Estimated by a model fitted to DFT

Crystal & Space group & Case & Theory & Remark & Result \\
\hline
HfSiO4 & I41/amd & Mg on Si's site next to Ta on Si's site & surrogate HSE06 & shallow levels aren't counted & transition level above valence band (+1/0) 1.31 eV \\
sapphire (Al2O3) & - & S_O-W_Al pair & ML-predicted HSE06 & - & complex binding energy for total charge +3 0.66 eV \\
zircon, ZrSiO4 & - & Cu on Si's site next to Li on Zr's site & ML-HSE06 & shallow levels aren't counted & distance of the -4/-5 level below the conduction band 3.17 eV \\
low quartz (SiO2) & - & B substituting for Si paired with Ca on the Si sublattice at nearest-neighbour distance & ML-HSE06 & - & binding energy (positive if they attract) (Fermi level at the conduction band's bottom) -1.44 eV \\
β-Si3N4 & - & Fe_Si-O_N pair & ML-HSE06 & - & binding energy, neutral complex from neutral partners 4.38 eV \\
Si2N2O & Cmc21 & I on the O sublattice paired with N on the O sublattice at nearest-neighbour distance & surrogate HSE06 & - & complex binding energy for total charge +2 0.44 eV \\
zinc-blende ZnSe & - & Y_Zn-V_Zn pair, q = -1 & estimated HSE06 & - & diffusion barrier 1.6 eV \\
rutile TiO2 & P42/mnm & Al_Ti-Si_Ti pair & ML-predicted HSE06 & - & charge-conserving binding energy for Al_Ti(0) + Si_Ti(+1) → Al_Ti–Si_Ti(+1) 0.37 eV \\
CuAu-I ordered InGaAs2 & P-4m2 & Nb at an In site next to a Co_i interstitial, an ordered alloy & ML-predicted HSE06 & - & binding energy associated with Nb_In(0) + Co_i(+2) → Nb_In–Co_i(+2) 0.32 eV \\
hexagonal La2O3 & P-3m1 & first-neighbour pair formed by the Se_O substitutional defect and an extra F atom between lattice sites & surrogate HSE06 & shallow levels aren't counted & +5/+3 level, VBM-referenced 0.85 eV \\
cubic BAs & F-43m & K interstitial and one As atom in place of a host B atom side by side & estimated HSE06 & shallow levels aren't counted & position of the +1/-1 level above the VBM 1.79 eV \\
Sc2O3 & Ia-3 & interstitially diffusing Hf [0], bixbyite & ML-predicted r2SCAN & - & diffusion barrier 2 eV \\
Ge & Fd-3m & interstitial Ga diffusion, diamond-cubic, charge -1 & surrogate HSE06 & - & kinetic barrier to long-range diffusion 0.94 eV \\
bulk hexagonal BN & - & N on B's site next to Y on B's site & estimated HSE06 & shallow levels aren't counted & 0/-1 transition level relative to the CBM (downward) 1.25 eV \\
β-Ga2O3 & C2/m & nearest-neighbour configuration of substitutional Mo on the Ga site and a single H interstitial & surrogate HSE06 & - & complex binding energy, Mo_Ga(0) + H_i(+1) → Mo_Ga–H_i(+1) 0.1 eV \\
cubic diamond (C) & - & N on C's site next to Pt on C's site & ML-HSE06 & - & binding energy of the pair in charge state 0 3.58 eV \\
4H-SiC & P63mc & N_C-Zn_Si complex & ML-HSE06 & - & binding energy (positive if they attract) (Fermi level at the conduction band's bottom) 1.81 eV \\
monoclinic HfO2 & - & La_Hf-N_i pair & ML-estimated HSE06 & - & binding energy associated with La_Hf(-1) + N_i(-3) → La_Hf–N_i(-4) -0.17 eV \\
zinc-blende GaSb & - & Sn_Ga–V_Ga complex, q = 0 & estimated r2SCAN & - & hopping barrier for long-range diffusion 1.68 eV \\
silicon & - & palladium atom occupying a silicon site next to a Se_Si substitution & ML-HSE06 & - & binding energy (positive if they attract) (Pd_Si(0) + Se_Si(+2) → Pd_Si–Se_Si(+2)) 1.06 eV \\
zinc-blende CdTe & - & Na atom occupying a Cd site paired with Zn substituting for Cd & estimated HSE06 & - & complex binding energy with E_F at mid-gap 0.05 eV \\
2H-MoS2 & P63/mmc & nearest-neighbour pair of O substituting for S and the Be-on-Mo substitution & ML-HSE06 & - & binding energy of the neutral pair 0.42 eV \\
m-ZrO2 & - & vanadium at an interstitial site complexed with an arsenic atom occupying an oxygen lattice site & ML-predicted HSE06 & shallow levels aren't counted & (2+/4+) level relative to the valence band maximum 1.87 eV \\
rutile SnO2 & - & Ca at a site normally held by Sn paired with one Ga atom in place of a host Sn atom at nearest-neighbour distance & estimated HSE06 & shallow levels aren't counted & ε(0/-1) above the valence band maximum 0.98 eV \\
cubic ZnS & - & La at a site normally held by Zn and an interstitial F atom side by side & ML-estimated HSE06 & - & binding energy for E_F pinned at mid-gap 0.85 eV \\
wurtzite ZnO & - & Te_O-V_O pair & ML-predicted HSE06 & - & fixed-charge binding energy (q = +2) 0.58 eV \\
zinc-blende InP & - & substitutional Y on the In site with Ag substituting for In as its nearest neighbour & ML-estimated HSE06 & shallow levels aren't counted & -1/-2 thermodynamic level below the CBM 0.76 eV \\
MgO & - & Fe_int in the +3 charge state, rock-salt & surrogate HSE06 & - & hopping barrier for long-range diffusion 0.84 eV \\
wurtzite GaN & - & C_i-Ga_i pair & ML-HSE06 & shallow levels aren't counted & +1/0 ionization level above the VBM 2.76 eV \\
Y3Al5O12 & Ia-3d & vacancy-assisted Cl on O sites (with V_O) with charge +1, garnet & ML-estimated r2SCAN & - & kinetic barrier to long-range diffusion 3.5 eV \\
bixbyite In2O3 & Ia-3 & Mo_In-V_O pair & estimated HSE06 & - & binding energy with the Fermi level at the conduction band's bottom 0.37 eV \\
fluorite CaF2 & - & vacant F site directly beside I on the F sublattice & ML-predicted HSE06 & shallow levels aren't counted & transition level for 0/-1 relative to the VBM 8.52 eV \\